- monoclinic Cu₂CdSiTe₄ in Pc, substitutional vanadium impurity at the copper site: ML-r2SCAN with HSE06 band edges (remark: further charges may be stable) (+1/0) defect level above the top of the valence band 1.1 eV
- orthorhombic Sr₂HfO₄ in Pna2₁, substitutional niobium impurity at the hafnium site: ML-r2SCAN with HSE06 band edges (remark: further charges may be stable) (+1/0) defect level above the top of the valence band 4.0 eV
- double perovskite La₂MgGeO₆, substitutional nickel impurity at the magnesium site: ML-hybrid DFT (HSE06) (remark: further charges may be stable) (+1/0) defect level above the top of the valence band 1.1 eV
- monoclinic BaAgScSe₃ in P2₁/m, substitutional zirconium impurity at the scandium site: ML-r2SCAN+rVV10 with HSE06 band edges (remark: further charges may be stable) (+1/0) defect level above the top of the valence band 1.3 eV